# ML estimates for possibly hypothetical materials (not calculations)

| Compound | Symmetry | System | Theory | Remark | Charge-state transition level (0/+) referenced to the VBM [eV] |
|---|---|---|---|---|---|
| CdAlSbTe | R3m | Te on Sb's site | ML-DD-RSH-CAM | further charges may be stable | 1.93 |